Rough figures, taken from calculations and perturbed at random.

If you need the unrelaxed separation energy per unit area for α-In₂Se₃ monolayer (tetrahedral In down) on a Bi(0001) electrode, approximate r2SCAN+rVV10 gives about 0.48 J/m^2.
With the approximate r²SCAN functional, the unrelaxed interfacial separation energy per unit area for Rh3Zn on amorphous ZrO2 (remark: a learned potential made the glass) works out to about 1.65 J/m^2.
According to approximate r2SCAN+rVV10, the unrelaxed separation energy per unit area for monolayer WSi2N4 on Y(0001) (remark: the sheet didn't stay whole) equals about 1.8 J/m^2.
The unrelaxed interfacial separation energy per unit area for crystalline Ti3Ir on amorphous Al2O3 with 2 O/nm² between them (remark: a learned potential made the glass), according to approximate r²SCAN, is about 3.4 J/m^2.
